Machine-learning estimates, not calculations

Q: What does ML-predicted r2SCAN+rVV10 give for an IrO2(100)/PbClF(001) junction (remark: this method failed a lab check: work of separation)?
A: The work of separation (WoS) is 0.66 J m⁻².

Task: estimate the ML-predicted r2SCAN+rVV10 result for a Nb2GaC(0001)/Sc5Si3(0001) junction.
Answer: work of separation (WoS) 4.22 J m⁻²

Task: estimate the ML-predicted r2SCAN+rVV10 result for Fd-3m TiW(100) [bcc (100)] on Pm-3m KZnF3(100) (remark: this method failed a lab check: work of separation).
Answer: work of separation (WoS) 1.78 J m⁻²

Task: estimate the ML-predicted r2SCAN+rVV10 result for Pm-3m LaB6(111) on Fd-3m Co3O4(111) (remark: this method failed a lab check: work of separation).
Answer: work of separation (WoS) 2.48 J m⁻²

Task: estimate the ML-predicted r2SCAN+rVV10 result for a β-Co(110)/LaNi2(111) junction.
Answer: work of separation (WoS) 2.93 J m⁻²

Q: What does ML-predicted r2SCAN+rVV10 give for a Rb2PtCl6(100)/BeSiN2(010) junction?
A: The work of separation (WoS) is 0.41 J m⁻².

Task: estimate the ML-predicted r2SCAN+rVV10 result for an AlGaN2(100) [wurtzite (11-20)]/tetragonal GeO2(100) junction.
Answer: work of separation (WoS) 1.04 J m⁻²

Task: estimate the ML-predicted r2SCAN+rVV10 result for a Co2AlSi2(0001)/HoN(100) junction (remark: this method failed a lab check: work of separation).
Answer: work of separation (WoS) 1.84 J m⁻²

Q: What does ML-predicted r2SCAN+rVV10 give for an ErSb(100)/Nb3Au(100) junction?
A: The work of separation (WoS) is 2.24 J m⁻².

Task: estimate the ML-predicted r2SCAN+rVV10 result for a PtCoO2(0001)/RbCl(100) junction (remark: this method failed a lab check: work of separation).
Answer: work of separation (WoS) 0.86 J m⁻²

Task: estimate the ML-predicted r2SCAN+rVV10 result for a CuAl2(101)/Cu(100) junction.
Answer: work of separation (WoS) 2.99 J m⁻²

Task: estimate the ML-predicted r2SCAN+rVV10 result for Fm-3m NiSi2(111) on Pm-3n Nb3Au(111).
Answer: work of separation (WoS) 3.91 J m⁻²